Estimated by a model fitted to DFT

Crystal & Space group & System & Theory & Result \\
\hline
baddeleyite-type HfO2 & - & Nb_Hf–Ta_Hf pair & ML-estimated HSE06 & Eb (energy cost of separating the pair) for Nb_Hf^{1-} + Ta_Hf^{1+} → (Nb_Hf-Ta_Hf)^{0} 0.33 eV \\
beta-Ga2O3 & C2/m & Mo_Ga–V_O pair & surrogate HSE06 & Eb (energy cost of separating the pair) for neutral pair from neutral constituents 0.4 eV \\
Ge & - & Sn_Ge–Ti_Ge pair & estimated HSE06 & Eb (energy cost of separating the pair) for neutral pair from neutral constituents 0.03 eV \\
monoclinic ZrO2 & P21/c & In_Zr–Sn_Zr pair & surrogate HSE06 & Eb (energy cost of separating the pair) for neutral pair from neutral constituents 0.15 eV \\
alpha-quartz SiO2 & - & Be_Si–O_i pair & ML-HSE06 & Eb (energy cost of separating the pair) for neutral pair from neutral constituents 2.77 eV \\
beta-Si3N4 & P63/m & Na_Si–O_i pair & surrogate HSE06 & Eb (energy cost of separating the pair) for Na_Si^{3-} + O_i^{0} → (Na_Si-O_i)^{3-} 1.17 eV \\
4H-SiC & P63mc & B_C–F_i pair & surrogate HSE06 & Eb (energy cost of separating the pair) for B_C^{1+} + F_i^{1+} → (B_C-F_i)^{2+} 2.4 eV \\
As1 Ga1 & - & As_Ga–Na_i pair & ML-predicted HSE06 & Eb (energy cost of separating the pair) for As_Ga^{1+} + Na_i^{1+} → (As_Ga-Na_i)^{2+} -0.27 eV \\
Ga1 N1 & - & C_i–Ni_i pair & surrogate HSE06 & Eb (energy cost of separating the pair) for Fermi level at the conduction band minimum 1.06 eV \\
Hf1 O4 Si1 & I41/amd & Mg_Hf–F_i pair & ML-estimated HSE06 & Eb (energy cost of separating the pair) for Mg_Hf^{0} + F_i^{0} → (Mg_Hf-F_i)^{0} 1.59 eV \\
rutile TiO2 & P42/mnm & Te_O–Fe_i pair & ML-HSE06 & Eb (energy cost of separating the pair) for Te_O^{2+} + Fe_i^{3+} → (Te_O-Fe_i)^{5+} 0.04 eV \\
bixbyite In2O3 & - & Li_In–H_i pair & estimated HSE06 & Eb (energy cost of separating the pair) for Fermi level at the host's own trapped hole's level 0.47 eV \\
Si & - & S_Si–Co_i pair & ML-estimated HSE06 & Eb (energy cost of separating the pair) for S_Si^{0} + Co_i^{1+} → (S_Si-Co_i)^{1+} 0.9 eV \\
tetragonal SrTiO3 & I4/mcm & Be_Ti–Hf_Sr pair & ML-HSE06 & Eb (energy cost of separating the pair) for neutral pair from neutral constituents 5.2 eV \\
rutile GeO2 & - & Sb_Ge–Ni_i pair & ML-HSE06 & Eb (energy cost of separating the pair) for Sb_Ge^{1+} + Ni_i^{1+} → (Sb_Ge-Ni_i)^{2+} -0.48 eV \\
2H-MoS2 & P63/mmc & Hf on Mo's site next to Mg on Mo's site & surrogate HSE06 & Eb (energy cost of separating the pair) for Fermi level at the valence band maximum 0.79 eV \\